# Approximate values from a learned model (not simulated directly)

| Formula | Method | Interfacial dipole energy [eV] |
|---|---|---|
| SrMg2Sb2 (10-11) [P-3m1]/In2Si2O7 (110) [C2/m] stack | ML-r2SCAN+rVV10 | -0.8 |
| F-43m InSb(110) on R-3c Al2O3(0001), fit 4 | ML-r2SCAN+rVV10 | 0.0 |
| F-43m AlP(100) on R3c BiAlO3(11-20) | ML-r2SCAN+rVV10 | 0.9 |
| TaIr3 (110) [Pm-3m]/LaOF (001) [P4/nmm] stack | ML-r2SCAN+rVV10 | 0.0 |
| P63/mmc Ti2GaC(0001) on Fm-3m KF(100) | ML-r2SCAN+rVV10 | 4.3 |
| ZnSiO3 (110) [C2/c]/ZnS (110) [F-43m] stack | ML-r2SCAN+rVV10 | 0.5 |
| Ta2N (10-10) [P-31m]/SiO2 (101) [P4_12_12] stack | ML-r2SCAN+rVV10 | -2.3 |
| R-3m Ge4As2Te7(0001) on I-4 Cu2ZnGeTe4(001) | ML-r2SCAN+rVV10 | -0.5 |
| ZnTe (110) [F-43m]/CdS (11-20) [P6_3mc] stack, coincidence cell 3 | ML-r2SCAN+rVV10 | -0.1 |
| SrSe (100) [Fm-3m]/HgI2 (001) [P4_2/nmc] stack | ML-r2SCAN+rVV10 | -0.2 |
| BaSnO3 (110) [Pm-3m]/La2O2Te (103) [I4/mmm] stack | ML-r2SCAN+rVV10 | 0.7 |
| C2/m BiS2(10-1) on F-43m GaN(111)A | ML-r2SCAN+rVV10 | -0.1 |
| Cs2O (0001) [R-3m]/Ge (100) [Fd-3m] stack, coincidence cell 3 | ML-r2SCAN+rVV10 | -3.0 |
| Bi2GeO5 (100) [Cmc2_1]/ZrO2 (101) [P4_2/nmc] stack | ML-r2SCAN+rVV10 | -0.1 |
| GeO2 (10-11) [P3_121]/Th2N2Te (103) [I4/mmm] stack | ML-r2SCAN+rVV10 | 2.0 |
| Bi2S3 (100) [Pnma]/AlInAs2 (001) [P-4m2] [zincblende (100)] stack | ML-r2SCAN+rVV10 | -0.3 |
| FeSe2 (010) [Pnnm]/BaTiO3 (100) [Amm2] stack | ML-r2SCAN+rVV10 | -0.4 |
| Pnma CuSbS2(001) on Pnma Ca2SiO4(100) | ML-r2SCAN+rVV10 | 1.8 |
| Pd (100) [Fm-3m]/GaP (110) [F-43m] stack | ML-r2SCAN+rVV10 | 0.3 |
| VN (100) [Fm-3m]/ZrO2 (001) [P4_2/nmc] stack | ML-r2SCAN+rVV10 | -0.8 |
| NaCl (100) [Fm-3m]/SrGa4O7 (100) [C2/c] stack | ML-r2SCAN+rVV10 | -1.3 |
| MgB4 (101) [Pnma]/BaGeO3 (001) [P2_12_12_1] stack | ML-r2SCAN+rVV10 | 1.7 |
| LaN (100) [Fm-3m]/InP (110) [F-43m] stack | ML-r2SCAN+rVV10 | -2.2 |
| TaNi3 (010) [Pmmn]/La2O3 (0001) [P-3m1] stack | ML-r2SCAN+rVV10 | 1.9 |